Machine-learning estimates, not calculations

According to estimated r2SCAN+rVV10, NbAs(103) deposited on Sr4P2O(110) (remark: this method failed a lab check: work of separation) has a work of separation of 0.78 J/m². According to estimated r2SCAN+rVV10, PdHg(110) deposited on CrB(111) has a work of separation of 2.32 J/m². According to estimated r2SCAN+rVV10, PtSi(101) deposited on Hf5Al3N(10-10) has a work of separation of 3.43 J/m². At the estimated r2SCAN+rVV10 level, Os(0001) on Ti2N(111) (anti-rutile structure) (remark: this method has passed no lab check, and failed one on pairs that react) shows a work of separation of 4.16 J/m². At the estimated r2SCAN+rVV10 level, Cr3C(010) deposited on GeSe(100) (remark: this method failed a lab check: work of separation) shows a work of separation of 3.13 J/m². According to estimated r2SCAN+rVV10, P4/mmm BaNb7O9(001) on F-43m TiNiSn(100) (remark: this method failed a lab check: work of separation) has a work of separation of 1.51 J/m². According to estimated r2SCAN+rVV10, TiSi2(001) [Cmcm] deposited on AuZn(110) has a work of separation of 2.14 J/m². According to estimated r2SCAN+rVV10, Bi(0001) deposited on AlF3(11−20) (remark: this method failed a lab check: a work of adhesion's change between two substrates) has a work of separation of 0.21 J/m². At the estimated r2SCAN+rVV10 level, Pm-3n W(111) on I4/mmm TiGa3(112) shows a work of separation of 4.34 J/m². At the estimated r2SCAN+rVV10 level, Pd7Se2(10-1) deposited on CaWO4(001) (remark: this method failed a lab check: work of separation) shows a work of separation of 0.69 J/m². According to estimated r2SCAN+rVV10, GdSb(100) deposited on BaO2(110) (remark: this method failed a lab check: work of separation) has a work of separation of 1.48 J/m². At the estimated r2SCAN+rVV10 level, TiGa3(001) deposited on VTc(111) shows a work of separation of 4.3 J/m².